Estimates for ideal, clean interfaces

Crystal & Method & Remark & Interfacial work of separation [J/m^2] \\
\hline
P63/mmc Na3Sb(10-10) covered by P6/mmm FeSn(0001) & ML-estimated r²SCAN+rVV10 & this method failed a lab check: work of separation & 0.7 \\
P4/nmm SrTiN2(001) covered by I41/a BaWO4(112) & ML-estimated r²SCAN+rVV10 & - & 0.8 \\
Fm-3m K2SiF6(111) covered by Pm-3m SrHg(110) & ML-estimated r²SCAN+rVV10 & this method failed a lab check: work of separation & 0.3 \\
Fm-3m SrF2(111) covered by P-3m1 La2O3(01-11) & ML-estimated r²SCAN+rVV10 & - & 0.9 \\